Estimated by a model fitted to DFT

Q: What does ML-estimated r²SCAN+rVV10 give for P63/mmc Ti2AlN(0001) on R-3m CuInO2(01-12) (remark: this method failed a lab check: work of separation)?
A: The work of separation per unit area is 3.69 J m⁻².

Task: estimate the ML-estimated r²SCAN+rVV10 result for tetragonal NbPd$_{3}$(001)/cubic YB$_{12}$(100).
Answer: work of separation per unit area 5.27 J m⁻²

Q: What does ML-estimated r²SCAN+rVV10 give for orthorhombic ScGe(111)/orthorhombic PdSi(011)?
A: The work of separation per unit area is 2.02 J m⁻².

Q: What does ML-estimated r²SCAN+rVV10 give for tetragonal FePt(101)/rhombohedral FeBO$_{3}$(0001) (remark: this method failed a lab check: work of separation)?
A: The work of separation per unit area is 1.11 J m⁻².

Task: estimate the ML-estimated r²SCAN+rVV10 result for K(110) on NbB(010) (CrB structure) (remark: this method has passed no lab check, and failed one on pairs that react).
Answer: interface separation energy 0.74 J m⁻²

Task: estimate the ML-estimated r²SCAN+rVV10 result for Fm-3m Co2MnSi(111) on Pm-3m Ni3Si(110).
Answer: work of separation per unit area 5 J m⁻²

Task: estimate the ML-estimated r²SCAN+rVV10 result for orthorhombic CoB(210)/L12 CuAu$_{3}$(100).
Answer: work of separation per unit area 3.32 J m⁻²

Q: What does ML-estimated r²SCAN+rVV10 give for hexagonal Zn(0001)/rhombohedral MoB$_{2}$(10$\bar{1}$4)?
A: The work of separation per unit area is 2.05 J m⁻².

Q: What does ML-estimated r²SCAN+rVV10 give for Cmcm CaSO4(001) on P-3m1 La2O2S(0001)?
A: The work of separation per unit area is 0.54 J m⁻².

Q: What does ML-estimated r²SCAN+rVV10 give for fcc Co(111)/cubic LaRu$_{2}$(100)?
A: The work of separation per unit area is 3.5 J m⁻².

Q: What does ML-estimated r²SCAN+rVV10 give for cubic KNiF$_{3}$(100)/monoclinic Ba$_{2}$ZnO$_{3}$(001)?
A: The work of separation per unit area is 1.26 J m⁻².

Task: estimate the ML-estimated r²SCAN+rVV10 result for P63/mmc Ta2AlC(0001) on P63/mmc Dy(0001).
Answer: work of separation per unit area 3.48 J m⁻²

Task: estimate the ML-estimated r²SCAN+rVV10 result for R-3m KPrTe2(0001) on P4/nmm LaOF(101).
Answer: work of separation per unit area 0.31 J m⁻²

Task: estimate the ML-estimated r²SCAN+rVV10 result for NiGe(001) (Pnma)/BaSnF6(11-20) (R-3) (remark: this method failed a lab check: work of separation).
Answer: work of separation per unit area 0.38 J m⁻²

Task: estimate the ML-estimated r²SCAN+rVV10 result for fcc Pt(110)/rhombohedral KLaO$_{2}$(10$\bar{1}$4) (remark: this method failed a lab check: work of separation).
Answer: work of separation per unit area 1.52 J m⁻²

Q: What does ML-estimated r²SCAN+rVV10 give for tetragonal Pd$_{4}$S(110)/monoclinic Nb$_{2}$O$_{5}$(100) (remark: this method failed a lab check: work of separation)?
A: The work of separation per unit area is 1.26 J m⁻².

Q: What does ML-estimated r²SCAN+rVV10 give for tetragonal CrO$_{2}$(100)/hexagonal Pm(0001)?
A: The work of separation per unit area is 3.54 J m⁻².

Task: estimate the ML-estimated r²SCAN+rVV10 result for zinc-blende ZnTe(110)/monoclinic BiS$_{2}$(10$\bar{1}$).
Answer: work of separation per unit area 0.35 J m⁻²

Q: What does ML-estimated r²SCAN+rVV10 give for rhombohedral ZnPdF$_{6}$(01$\bar{1}$2)/trigonal BaSb$_{2}$O$_{6}$(10$\bar{1}$1)?
A: The work of separation per unit area is 0.58 J m⁻².

Task: estimate the ML-estimated r²SCAN+rVV10 result for orthorhombic NiSi(011)/CsCl-type TmTl(100).
Answer: work of separation per unit area 3.44 J m⁻²

Q: What does ML-estimated r²SCAN+rVV10 give for tetragonal TaAs(103)/β-Mo$_{2}$N(100)?
A: The work of separation per unit area is 2.71 J m⁻².

Q: What does ML-estimated r²SCAN+rVV10 give for C2/m TiO(20-1) on Fm-3m KH(100) (remark: this method failed a lab check: work of separation)?
A: The work of separation per unit area is 1.01 J m⁻².

Q: What does ML-estimated r²SCAN+rVV10 give for tetragonal SrO$_{2}$(001)/tetragonal PrOI(001)?
A: The work of separation per unit area is 0.19 J m⁻².

Q: What does ML-estimated r²SCAN+rVV10 give for P63/mmc Ru2B3(10-12) on Pm-3m TbZn(110)?
A: The work of separation per unit area is 3.65 J m⁻².